Estimates for ideal, clean interfaces

Pnma ZrGe(001) on Cmcm NbB(111)
functional: surrogate r2SCAN+rVV10
W$_{sep}$: 3.1 J/m²

Pm-3m ZrRh3(100) on P63/mmc MoSe2(0001)
functional: surrogate r2SCAN+rVV10
remark: this method failed a lab check: work of separation
W$_{sep}$: 1.7 J/m²

SrGa$_4$(112) [I4/mmm] grown on GeO$_2$(100) [P4$_2$/mnm]
functional: surrogate r2SCAN+rVV10
remark: this method failed a lab check: work of separation
W$_{sep}$: 0.8 J/m²

Fm-3m LiF(100) on I-42m Cu2HgGeS4(001)
functional: surrogate r2SCAN+rVV10
W$_{sep}$: 0.3 J/m²

Zn$_2$SnO$_4$(001) [Imma] [spinel (100)] grown on Cu$_2$ZnSiTe$_4$(001) [I$\bar{4}$2m]
functional: surrogate r2SCAN+rVV10
W$_{sep}$: 1 J/m²

NiAl(110)–FeB-type HfSi(210) interface
functional: surrogate r2SCAN+rVV10
remark: this method has passed no lab check, and failed one on pairs that react
W$_{sep}$: 2.9 J/m²

C2/m AlNbO4(20-1) on C2/c NdNbO4(010)
functional: surrogate r2SCAN+rVV10
W$_{sep}$: 0.9 J/m²

Na(110)–wurtzite-type ZnO(10$\bar{1}$0) interface
functional: surrogate r2SCAN+rVV10
remark: this method failed a lab check: a work of adhesion's change between two substrates
W$_{sep}$: 0.9 J/m²

In(101) [I4/mmm] grown on MoSe$_2$(0001) [P6$_3$/mmc]
functional: surrogate r2SCAN+rVV10
remark: this method failed a lab check: work of separation
W$_{sep}$: 0.4 J/m²

Au(110) [Fm$\bar{3}$m] grown on ZnSnSb$_2$(110) [I$\bar{4}$2d]
functional: surrogate r2SCAN+rVV10
remark: this method failed a lab check: work of separation
W$_{sep}$: 1.5 J/m²

CaMg$_2$As$_2$(10$\bar{1}$1) [P$\bar{3}$m1] grown on CaSnO$_3$(01$\bar{1}$2) [R$\bar{3}$]
functional: surrogate r2SCAN+rVV10
W$_{sep}$: 1.2 J/m²

I4/mcm Zr2Ni(211) on I4/mmm VNi3(101)
functional: surrogate r2SCAN+rVV10
W$_{sep}$: 4.9 J/m²

P-3m1 SnS2(0001) on P2/c ZnWO4(110)
functional: surrogate r2SCAN+rVV10
W$_{sep}$: 0.2 J/m²

Cu$_3$Al(021) [Pmmn] grown on Hf$_3$Ge$_2$(111) [P4/mbm]
functional: surrogate r2SCAN+rVV10
W$_{sep}$: 3 J/m²

IrO$_2$(110) [P4$_2$/mnm] grown on SiO$_2$(001) [I$\bar{4}$2d]
functional: surrogate r2SCAN+rVV10
remark: this method failed a lab check: work of separation
W$_{sep}$: 2.3 J/m²

Au(001) on LiNbO3(11−20) (lithium niobate structure)
functional: surrogate r2SCAN+rVV10
remark: this method failed a lab check: a work of adhesion's change between two substrates
W$_{sep}$: 0.7 J/m²